Compound & Symmetry & System & Functional & Remark & Result \\
\hline
Si0.0625Ge0.9375/Zn0.0625Mg0.9375Se on Si(001) & - & - & ML-HSE06 + SOC & this method failed a lab check & VBO (first layer relative to the second layer) 2.16 eV \\
amorphous As41Se59 & - & - & ML-r2SCAN with HSE06's shift & a learned potential made the glass; this method failed a lab check & predicted optical band gap E$_g$ from the Tauc plot 1.55 eV \\
Th$_4$CN$_3$ & I4/mmm & - & ML-PBEsol & - & shear modulus 94 GPa \\
KCdIr$_2$AuS$_9$ & Fd$\bar{3}$m & - & ML-HSE06 & - & predicted bandgap 1.05 eV \\
Hf & P63/mmc & dilute Au solute & ML-r2SCAN & - & enthalpy of dissolution of the solute from its elemental form -0.46 eV \\
Cs$_3$In$_2$BiSe$_2$(111) surface & Cmce & - & ML-r2SCAN+rVV10 & - & E$_{vac}$ − E$_{VBM}$ 2.90 eV \\
Na3Pa3Fe6O23 & Cmcm & - & ML-r2SCAN & - & plasma energy ħω_p 1.05 eV \\
Nb$_3$Pb/Ge(111) & - & - & ML-r2SCAN with HSE06 band edges & this method failed a lab check & n-type Schottky barrier height 0.52 eV \\
Mg$_{15}$ZrSiPdPt$_3$(010) surface & Pnma & - & ML-BEEF-vdW, on RPBE's structures & - & BEEF-vdW hydrogen adsorption energy E$_{ads}$ -0.36 eV \\
OsHf/amorphous Al$_2$O$_3$ interface & - & - & ML-r2SCAN & a learned potential made the glass & W$_{sep}$ (unrelaxed) 3.30 J/m^2 \\
Sn2ZrO6 & Pbcn & - & ML-HSE06 & - & predicted bandgap 4.40 eV \\
Mo15IrPd2 & I4/mcm & - & ML-r2SCAN & - & ΔH$_f$ 0.02 eV atom⁻¹ \\
Sc$_2$ZnGaGePt & I$\bar{4}$3m & - & ML-r2SCAN & - & shear modulus 54 GPa \\
hafnium aluminum lanthanum yttrium oxynitride glass (Al/(Hf+Al+La+Y) = 0.16, La/(Hf+Al+La+Y) = 0.16, Y/(Hf+Al+La+Y) = 0.11, N/(N+O) = 0.24) & - & - & ML-r2SCAN & a learned potential made the glass & static dielectric constant 20.5 \\
Nb$_2$Pd$_3$Pt$_4$ & C2/m & neutral vacant Nb site (VNb), Nb-rich conditions & ML-r2SCAN & - & ΔE$_f$ 3.26 eV \\
NH$_4$CH$_2$NS$_2$ & Pna2$_1$ & Mg replacing S (MgS) & ML-DD-RSH-CAM & further charges may be stable & E(0/-) - E$_{VBM}$ 3.97 eV \\
Zr$_2$O(0001) surface & P$\bar{3}$1m & - & ML-r2SCAN+rVV10 & - & surface energy per unit area 1.94 J/m^2 \\
La$_{0.8}$Nb$_{0.2}$O$_{1.7}$ glass & - & - & ML-r2SCAN+rVV10 & a learned potential made the glass & Young modulus 79 GPa \\
Ge$_{0.09}$Sb$_{0.55}$Se$_{0.36}$ glass & - & - & ML-r2SCAN+rVV10 & a learned potential made the glass & mass density (ρ) 5.54 g/cm³ \\
Y$_4$SiN$_4$ & Cmcm & - & ML-r2SCAN & - & ΔH$_f$ -1.68 eV atom⁻¹ \\
Sr$_2$Si$_5$N$_8$ & Cc & neutral vacant Sr site (VSr), Sr-rich conditions & ML-r2SCAN & - & ΔE$_f$ 6.85 eV \\
Zr$_{0.93}$H$_{0.07}$ glass (2.312 g/cm3) & - & - & ML-r2SCAN+rVV10 & a learned potential made the glass & Young modulus 73 GPa \\
Zr$_3$MoN$_5$(131) surface & C2/m & - & ML-PBEsol & - & E$_{vac}$ − E$_F$ 2.98 eV \\
La$_2$PdPtSn$_4$ & Pm & - & ML-r2SCAN & - & ΔH$_f$ -0.88 eV atom⁻¹ \\